# Estimates from a network trained on simulations for known or invented materials

Crystal & Functional & Remark & Result \\
\hline
orthorhombic CaTiO$_3$(010) covered by cubic K$_2$O(111) & ML-r²SCAN+rVV10 with HSE06 band edges & - & valence band discontinuity ΔE$_v$ (positive if higher in K$_2$O) 1.9 eV \\
hexagonal WSe$_2$(0001) covered by tetragonal BPO$_4$(100) & ML-r²SCAN+rVV10 with HSE06 band edges & - & valence band discontinuity ΔE$_v$ (positive if higher in BPO$_4$) -6.6 eV \\
hexagonal MoS$_2$(0001) covered by tetragonal BaO$_2$(001) & ML-r²SCAN+rVV10 with HSE06 band edges & - & valence band discontinuity ΔE$_v$ (positive if higher in BaO$_2$) -0.2 eV \\
cubic BaTe(100) covered by tetragonal Cu$_2$ZnSnSe$_4$(001) & ML-r²SCAN+rVV10 with HSE06 band edges & - & valence band discontinuity ΔE$_v$ (positive if higher in Cu$_2$ZnSnSe$_4$) 0.3 eV \\
tetragonal BaTiO$_3$(100) covered by rhombohedral RbHoO$_2$(10$\bar{1}$4) & ML-r²SCAN+rVV10 with HSE06 band edges & 4f levels left out & valence band discontinuity ΔE$_v$ (positive if higher in RbHoO$_2$) -0.3 eV \\
hexagonal MoTe$_2$(0001) covered by cubic SiC$_2$N$_4$(110) & ML-r²SCAN+rVV10 with HSE06 band edges & - & valence band discontinuity ΔE$_v$ (positive if higher in SiC$_2$N$_4$) -2.4 eV \\
tetragonal PrOI(001) covered by orthorhombic BiVO$_4$(001) & ML-r²SCAN+rVV10 with HSE06 band edges & 4f levels left out & valence band discontinuity ΔE$_v$ (positive if higher in BiVO$_4$) -1.3 eV \\
tetragonal CuInSe$_2$(110) covered by tetragonal MgGeP$_2$(101) & ML-r²SCAN+rVV10 with HSE06 band edges & - & valence band discontinuity ΔE$_v$ (positive if higher in MgGeP$_2$) -0.2 eV \\